Machine-learning estimates, not calculations

Task: estimate the ML-r2SCAN+rVV10 result for Au (111) deposited on VN (110) (remark: this method has passed no lab check, and failed one on pairs that react).
Answer: work of separation 2.08 J m⁻²